Machine-learning estimates, not calculations

Crystal; Functional; Remark; Ideal work of separation [J/m^2]
CuAu-I-type MnPt(101)/monoclinic Sc₂Si₂O₇(110) interface; ML-r2SCAN+rVV10; this method failed a lab check: work of separation; 0.91
B2 TmTl(100)/hexagonal Ta₄AlC₃(0001) interface; ML-r2SCAN+rVV10; -; 3.3
full-Heusler Co₂FeGa(111)/orthorhombic ZrTe₅(010) interface; ML-r2SCAN+rVV10; -; 1.62
cubic Li₂AgSb(110)/tetragonal AgInS₂(110) interface; ML-r2SCAN+rVV10; -; 0.91
rhombohedral MoS₂(0001)/stannite-type Ag₂ZnSnS₄(001) interface; ML-r2SCAN+rVV10; -; 0.38
cubic CoSi₂(111)/tetragonal MnIr(112) interface; ML-r2SCAN+rVV10; -; 3.86
cubic YIr₂(111)/MgCu2-type HfMo₂(111) interface; ML-r2SCAN+rVV10; -; 6.2
tetragonal CoPt(100)/hexagonal Ru₇B₃(112̄0) interface; ML-r2SCAN+rVV10; -; 4.76
pyrite CuS₂(100)/tetragonal CoPt(100) interface; ML-r2SCAN+rVV10; -; 2.75
hexagonal Zn(101̄0)/CaCu5-type ThIr₅(112̄1) interface; ML-r2SCAN+rVV10; -; 3.68
P4/mmm MnPt(001) on F-43m InP(110); ML-r2SCAN+rVV10; this method failed a lab check: work of separation; 2.32
α-Ga(111)/hexagonal Hf(0001) interface; ML-r2SCAN+rVV10; -; 3.29